| crystal | symmetry | case | theory | remark | result |
|---|---|---|---|---|---|
| Li15Nb4GaO18 | I41/a | - | ML-r²SCAN | - | mean linear CTE at 300 K 15.8 ppm/K |
| ZrNi6Bi2MoO13 | C2/c, monoclinic | (31-1) face | ML-r2SCAN+U | - | ionisation energy 4.27 eV |
| melt-quenched amorphous gallium-germanium-silicon-selenium-sulfur (21 at.% Ga, 34 at.% Ge, 11 at.% Si, 23 at.% Se and 11 at.% S) | - | - | an ML model of a learned potential | - | density 4.34 g/cc |
| VIr3/GaAs (110) metal-semiconductor junction | - | - | ML-r2SCAN with HSE06 band edges | this method failed a lab check | Schottky barrier Φn 0.51 eV |
| La6Si2Al | Immm, orthorhombic | neutral missing aluminum atom, in the aluminum-rich limit | ML-r²SCAN | - | formation enthalpy 1.71 eV |
| Ag2FBr | Cmce | - | ML-r2SCAN+rVV10 | - | formation energy from the elements -0.78 eV atom⁻¹ |
| Rb2ZrGa3Se7 | P4 | - | ML-r2SCAN+rVV10 | - | formation energy from the elements -1.11 eV atom⁻¹ |
| InAs/In0.4375Al0.4375Ga0.125As0.3125P0.6875 on Al0.5625Ga0.4375Sb(001) | - | - | ML-HSE06+SOC | this method failed a lab check | band offset CBM(In0.4375Al0.4375Ga0.125As0.3125P0.6875) − CBM(InAs) 0.75 eV |
| MnMoO4 | P2/c | - | ML-r2SCAN+U | - | bulk elastic modulus 130 GPa |
| CsK4Ta2Te4S6 | P-1, triclinic | - | ML-r2SCAN+rVV10 | - | estimated bandgap 0.92 eV |
| RhAuBe2 | Fm-3m, cubic | - | ML-r²SCAN | - | formation energy from the elements -0.42 eV atom⁻¹ |
| K4CuAuSb2 | C2/m, monoclinic | (010) face | ML-r2SCAN+rVV10 | - | surface energy per unit area 0.36 J m-2 |